To the reader: each result here is what a machine-learned model estimates the named functional would give, not a calculation or measurement. Some random noise has been added.

Q: What is the ML-predicted r2SCAN+rVV10 relaxed work of separation for the Fe(110)/Al-terminated LiAlO₂(101) (γ-LiAlO2 type) junction incorporating an amount of H equivalent to 0.50 ML (remark: this method failed a lab check: a work of adhesion's change between two substrates)? A: 1.4 J/m^2.
For a film of CuZn(110) on La₂O₃(0001) (A-type sesquioxide type) with 3.2e14 Cr atoms per square centimetre at the interface (remark: this method failed a lab check: a work of adhesion's change between two substrates), we find the ML-predicted r2SCAN+rVV10 work of separation (relaxed separated slabs minus the joined interface, per unit area, with the impurity on its preferred side) to be 1.4 J/m^2.
Within ML-predicted r2SCAN, the work of separation for the Ag(111)/Ta-terminated TaN(101̄2) (tungsten carbide structure) interface after the addition of a sheet density of 3.5e14 Mn atoms per cm² (remark: not checked against measurements) comes to 2.4 J/m^2.
ML-predicted r2SCAN predicts the relaxed adhesion energy (work per area to split the interface, minimized over which surface keeps the impurity) for the interface between Ru(0001) and SiO₂(101) (α-cristobalite structure) containing F at a coverage of 0.25 ML (remark: not checked against measurements) to be 0.48 J/m^2.
The ML-predicted r2SCAN data give the interfacial work of separation (both surfaces relaxed, impurity retained by the one that binds it more strongly) for Ir(001) on LiTaO₃(101̄0) (lithium niobate type) with 7.1e14 N atoms per square centimetre where the two meet (remark: not checked against measurements) as 0.3 J/m^2.
If ML-predicted r2SCAN+rVV10 is used for Ag(111) on TiSi₂(001) (C49 structure) with 1/3 ML of F where the two meet (remark: this method has passed no lab check, and failed one on pairs that react), the resulting relaxed separation work (lower of the values for leaving the impurity on the film or on the substrate) is 1.0 J/m^2.
In the case of Rh(001) on BaWO₄(001) (scheelite type) with 3.2 N atoms per square nanometre between them (remark: not checked against measurements), the relaxed work of separation (cost per unit area of detaching the film, with the impurity on the more favourable face) from ML-predicted r2SCAN is about 0.4 J/m^2.
If ML-predicted r2SCAN+rVV10 is used for the Bi(0001)/TiSi₂(010) (C49 structure) interface after the addition of Mg impurities at 4.4e14 cm⁻² (remark: this method has passed no lab check, and failed one on pairs that react), the resulting relaxed work of adhesion is 1.5 J/m^2.
ML-predicted r2SCAN predicts the relaxed adhesion energy (work per area to split the interface, minimized over which surface keeps the impurity) for the Cu(111)-on-Ni₂Si(210) (Co2Si type) interface carrying S at 0.55 monolayer coverage (remark: not checked against measurements) to be 1.3 J/m^2.
Evaluating the relaxed work of adhesion for the interface between CuPd(110) and Hf-terminated SrHfO₃(101) (orthorhombic perovskite type) containing N at a dose of 9.0e14 cm^-2 (remark: not checked against measurements) with ML-predicted r2SCAN gives about 0.1 J/m^2.
For the interface between TiN(001) and MoB(112) (α-MoB type) containing N at 0.44 monolayer coverage (remark: this method has passed no lab check, and failed one on pairs that react), we find the ML-predicted r2SCAN+rVV10 interfacial work of separation to be 1.6 J/m^2.
Within ML-predicted r2SCAN, the interfacial work of separation for the interface between AgMg(110) and CoSi₂(111) (fluorite type) containing 8.2 atoms/nm² of O (remark: not checked against measurements) comes to 2.0 J/m^2.
For the relaxed work of separation for the Pb(001)/Sn-terminated Zr₂SnC(0001) (211 MAX type) junction incorporating 5.1e14 F atoms per square centimetre (remark: not checked against measurements), the ML-predicted r2SCAN value is about 0.60 J/m^2.
Entry for Pd(111) on Ta₂C(011̄2) (anti-CdI2 type) with an amount of O equivalent to 0.29 ML between them (remark: not checked against measurements): ML-predicted r2SCAN work of separation (relaxed separated slabs minus the joined interface, per unit area, with the impurity on its preferred side) = 1.5 J/m^2.
Modelling a film of Al(111) on Nb-terminated NbB₂(0001) (aluminium diboride type) with O at a coverage of 0.44 ML at the interface (remark: not checked against measurements) with ML-predicted r2SCAN, one finds that the work of adhesion (energy per area to part the interface into relaxed surfaces, leaving the impurity where the energy is lower) is about 1.3 J/m^2.
The short answer is that the ML-predicted r2SCAN relaxed work of separation (cost per unit area of detaching the film, with the impurity on the more favourable face) for Al₃Sc(111)/IrO₂(100) (rutile type) with H at a dose of 1.1e15 cm^-2 between film and substrate (remark: not checked against measurements) is 4.25 J/m^2.
